# Surrogate-model predictions (not first-principles results)

crystal  symmetry  theory  remark  predicted E_g [eV]
Cd1 Fe1 Nb7 Pd7 Ta8  P4/nmm  ML-r²SCAN  -  0.00
RhIr2Sn3  Ia-3  ML-r²SCAN  -  0.00
O7 Rb2 Sn2 Ti2  P3̄  ML-r²SCAN  -  3.00
Tb8Te6RhPb  Pm-3m  ML-r²SCAN  4f levels left out  0.00
F2 Rb2 S1 Se1 Sr2  P4mm  ML-r2SCAN+rVV10  -  3.20
Mg1 Mn2 N4 O14  P4̄2m  ML-r2SCAN+U  -  1.76
Bi1 Si3 Ti3  P6₃/m  ML-r2SCAN+rVV10  -  0.00
Au1 La8 Pd2  C2/m  ML-r²SCAN  -  0.00
Pd2Se  P4/nmm  ML-r2SCAN+D4  -  0.00
PdCu2Cd  I4/mmm  ML-r²SCAN  -  0.00
Ba1 O4 Rh1 Ru1  Pmmm  ML-r²SCAN  -  0.00
Ru1 Ta3 Tc2 V4  P4bm  ML-r²SCAN  -  0.00
LaTiPO6  P312  ML-r2SCAN+U  -  3.21
Br6 Ca1 Rb1 Sc1  P312  ML-r2SCAN+rVV10  -  3.73
Fe1 In1 N2 Ti1  I4̄m2  ML-r²SCAN  -  0.00
In4 Pb6 Sb4 Sr3 Th3  R3  ML-r2SCAN+rVV10  -  0.00